Predictions of a model fitted to DFT for possibly hypothetical materials (not simulated directly).

Sr5GdMg6 [Immm] / ML-r2SCAN / elastic modulus (E) 35 GPa
Tc2Os3B [P-6m2] / ML-r2SCAN / elastic modulus (E) 558 GPa
ScCuS2 [I-4m2] / ML-r2SCAN / elastic modulus (E) 79 GPa
Mg4GaSn [P4/mmm] / ML-r2SCAN / elastic modulus (E) 70 GPa
LaSnOS2 [C2/m] / ML-r2SCAN / elastic modulus (E) 80 GPa
Nd5As2O10Cl [C2/m] / ML-r2SCAN+U / elastic modulus (E) 106 GPa
Nb2O3(GeO3)2 [P2_1/c] / ML-r2SCAN+rVV10 / elastic modulus (E) 161 GPa
Ba8CaNi7F32 [P1] / ML-r2SCAN+U / elastic modulus (E) 80 GPa